Machine-learning estimates, not calculations

A complex of substitutional In on the Hf sublattice and a missing Hf atom in monoclinic HfO2 was studied in estimated HSE06, where its pair binding energy (In_Hf(-1) + v_Hf(-2) → In_Hf–v_Hf(-3)) equals 0.08 eV. A complex of a F atom occupying an O site and Na on the Si site in Si2N2O (Cmc21) was studied in estimated HSE06, where its binding energy (positive if they attract) (F_O(+1) + Na_Si(-1) → F_O–Na_Si(0)) equals 2.75 eV. Within estimated HSE06, an interstitial Na atom adjacent to Lu on the Ga sublattice in zinc-blende GaAs is found to have a binding energy of the +1 complex of 0.1 eV. Within ML-predicted HSE06, Pt on the Si site beside a Pd_Si substitution in silicon is found to have a binding energy (positive if they attract) (between neutral defects) of 1.22 eV. Within ML-HSE06, the Ga_Si-Sn_Si complex in α-quartz SiO2 is found to have a binding energy (positive if they attract) (Ga_Si(+1) + Sn_Si(0) → Ga_Si–Sn_Si(+1)) of 0.17 eV. Within surrogate HSE06, the Na_i-O_i complex in sapphire (Al2O3) is found to have a fixed-charge binding energy for Na_i(+1) + O_i(-2) → Na_i–O_i(-1) of 1.4 eV. A nearest-neighbor pair of a F atom occupying an O site and Ca substituting for Ge in α-quartz GeO2 (P3121) was studied in ML-predicted HSE06, where its stabilization energy of the pair in Ca_Ge(-2) + F_O(+1) → Ca_Ge–F_O(-1) equals 2.97 eV. Within surrogate HSE06, Cd on B's site next to a vacancy of N in cubic BN is found to have a stabilization energy of the pair in Cd_B(-1) + v_N(-1) → Cd_B–v_N(-2) of 3.29 eV. The Mg_In-Ni_i pair in bixbyite In2O3 (Ia-3) was studied in ML-predicted HSE06, where its equilibrium binding energy at mid-gap equals 1.41 eV. Lanthanum in place of one magnesium atom next to nitrogen substituting for oxygen in rock-salt MgO was studied in ML-estimated HSE06, where its complex binding energy for total charge +4 equals -0.84 eV. Within ML-estimated HSE06, Sr on the W site next to interstitial C in 2H-WS2 (P63/mmc) is found to have a binding energy (positive if they attract) (between neutral defects) of 2.78 eV. Within ML-predicted HSE06, a single Mg atom replacing Ti with the Fe_Ti substitutional defect as its nearest neighbour in rutile TiO2 (P42/mnm) is found to have a binding energy for all-neutral constituents of 0.61 eV. The nearest-neighbour configuration of the P_Si substitutional defect and Lu on the C sublattice in 4H-SiC was studied in surrogate HSE06, where its binding energy of the pair in charge state +3 equals 0.03 eV. Within surrogate HSE06, a vacancy left by a missing N atom and one Cl atom in an interstitial position on neighbouring sites in wurtzite AlN (P63mc) is found to have a fixed-charge binding energy for v_N(+1) + Cl_i(-1) → v_N–Cl_i(0) of 2.48 eV. Within estimated HSE06, Cu on Hf's site next to F on O's site in hafnon, HfSiO4 is found to have a reaction energy gain for Cu_Hf(0) + F_O(+1) → Cu_Hf–F_O(+1) of 0.8 eV. Li on Zr's site next to Re on Zr's site in Hf0.5Zr0.5O2 in hafnia's polar orthorhombic form, with Hf and Zr in alternate (001) planes was studied in ML-estimated HSE06, where its binding energy (positive if they attract) (between neutral defects) equals 6.31 eV. Within estimated HSE06, a complex of tellurium in place of one oxygen atom and a vacancy on the zinc site in wurtzite ZnO (P63mc) is found to have a binding energy with the Fermi level at the valence band's top of 4.85 eV. Within ML-HSE06, a single Cu interstitial next to a single Ta atom replacing B in cubic BAs is found to have a pair binding energy (Ta_B(0) + Cu_i(-1) → Ta_B–Cu_i(-1)) of 0.83 eV. An extra, interstitial Li atom beside a B atom occupying a W site in bulk 2H-WSe2 was studied in ML-predicted HSE06, where its Fermi-level-dependent binding energy at the conduction band's bottom equals 1.51 eV. The nearest-neighbour pair of O occupying one C site and an extra Fe atom between lattice sites in diamond was studied in surrogate HSE06, where its stabilization energy of the pair in O_C(-1) + Fe_i(0) → O_C–Fe_i(-1) equals 4.92 eV. A complex of Fe substituting for Ga and Hf substituting for Ga at nearest-neighbour separation in wurtzite GaN (P63mc) was studied in estimated HSE06, where its binding energy (positive if they attract) (Fermi level at the valence band's top) equals 0.09 eV. Within ML-estimated HSE06, the 1NN complex of C on the O sublattice with the F interstitial in wurtzite BeO is found to have an energy released by the reaction C_O(+1) + F_i(-1) → C_O–F_i(0) of 3.31 eV. Within estimated HSE06, an interstitial O atom as a nearest neighbour of Bi on the Ge sublattice in germanium is found to have a neutral complex dissociation energy of 0.01 eV. A complex of carbon in place of one nitrogen atom and gallium replacing a silicon atom in β-Si3N4 was studied in ML-predicted HSE06, where its defect-pair binding energy for C_N(-1) + Ga_Si(-1) → C_N–Ga_Si(-2) equals -1.05 eV.